Predictions of a model fitted to DFT for materials that may not exist.

With ML-r2SCAN, we obtain for glassy Zr₅₉Mo₂₇Ni₁₄ (remark: a learned potential made the glass; the modulus is about 15% above a fully relaxed glass's) a Young's modulus of 82 GPa. Calculations on Zn₀.₉₂Mg₀.₀₈O₀.₂₉N₀.₄₇₃ glass with ML-r²SCAN+rVV10 (remark: a learned potential made the glass) yield a Young's modulus of 93 GPa.